Estimates, from a fitted model

compound | ML-estimated band gap energy [eV]
orthorhombic Pd0.9Pt0.1SeS (space group Pbca, no. 61): 0.58
Cs2Cr2Se5: 0.9
Ta2Sr3CoO9: 2.9
Al32Ir6S21: 1.8
ErCd4B3S10: 2.7
CaZrO0.1S2.9: 2.2
CsEr2S6: 2.4
Fe2GeO5: 2.4
K2Cd3Te3.92S0.08: 2.2
BeAs2Sn: 1.2
RbBaPrS3: 3.4
Ga0.8La0.2OCl7: 3.2
Ho4AlPS9: 2.4
SrSn0.9Al0.1O3: 4.3
Nd9V2W3Br9O23: 2.6
HgAs: 0.55